Machine-learning estimates, not calculations

We ran ML-estimated r2SCAN+rVV10 on a NbPd<sub>3</sub>(101)/LaNi<sub>2</sub>(111) stack and found that its work of separation is 3.3 J/m². We ran ML-estimated r2SCAN+rVV10 on Pnma NiGe(101) on P21/m TiS3(001) (remark: this method failed a lab check: work of separation) and found that its work of separation is 1.12 J/m². We ran ML-estimated r2SCAN+rVV10 on a ThRh<sub>3</sub>(100)/TaO<sub>2</sub>(110) stack and found that its work of separation is 2.37 J/m². When a HfIr<sub>3</sub>(111)/trigonal GeO<sub>2</sub>(10-10) stack is calculated with ML-estimated r2SCAN+rVV10 (remark: this method failed a lab check: work of separation), the work of separation is 3.59 J/m².